# Surrogate-model predictions for real and hypothetical materials (not first-principles results)

Crystal  Space group  Functional  Remark  Result
TiSi2S6  #15  ML-DFT-r2SCAN  -  static k value 13.5
In3CdMg6Na3Sb2Te16  #82  ML-DFT-r2SCAN  -  r2SCAN electronic dielectric constant 7.03
glassy In-As-Te (36 at.% As and 21 at.% Te, balance In)  -  ML-r²SCAN+rVV10  a learned potential made the glass  formation energy -0.19 eV per atom
Pnma P2O5 (100) on top of Fd-3m Si (110), lattice match 4  -  ML-r²SCAN+rVV10 with HSE06 band edges  -  hole barrier from P2O5 into Si -6.05 eV